Estimates, from a fitted model

compound | ML-estimated work function [eV]
Ba0.267Ce0.623B2, 2.0
Sn3Al6Ca8Ba3Ge7, 2.5
cubic Ti0.3Zr0.7C0.91 [#225], 4.0
BiScSe2S, 5.1
orthorhombic Ni0.04Fe0.96Si2 [#64], 4.8
In0.99P0.01, 4.0
CuCIN, 4.9
SbIr, 4.9
HgSe0.2S0.8, 5.3
Ba2GeTe5, 4.6
Bi2S2Se, 5.3
Pt2Ca3Ba, 2.7
Rb3P, 2.0
AgGeP2Se6, 5.4
Rh5Co, 5.1
PtTeS2, 5.3